| Formula | Space group | Theory | Mean electron effective mass [electron masses] |
|---|---|---|---|
| NiScIO6 | P-3 | ML-r2SCAN | 0.86 |
| Ag2MgGeBr6 | R-3 | ML-r2SCAN+rVV10 | 0.52 |
| MgGa2SnAs4 | I-42m | ML-r2SCAN+rVV10, without spin-orbit coupling, over all directions | 0.075 |
| C14H18Cl2Fe6O6Zr | P-1 | ML-r2SCAN+rVV10 | 19.3 |